Estimates, from a fitted model

For each compound: ML-estimated incompressibility [GPa]; ML-estimated Young's modulus [GPa]; ML-estimated fusion temperature [K]; ML-estimated average volume per atom [Å³]; ML-estimated formation enthalpy [eV/atom]
CaCr2As2: 66, 78, 1530, 18.70, -0.60
LiCuCsF6: 20.2, 23.5, 673, 15.45, -2.2
Y2Ni3Pd2Pb2: 110, 104, 1342, 17.92, -0.55
Ba3Y4Al4OsO17: 137, 170, 2019, 13.31, -3.4
Mg2Nb4FeCuO14: 160, 182, 1636, 11.53, -2.6
Ga2Se6S: 23.0, 33.7, 792, 26.1, -0.45
Sr0.42Ni4Sb9.45Sn2.55: 78, 104, 1022, 23.0, -0.25
LaMo2O2(AsO4): 111, 134, 1568, 13.31, -2.3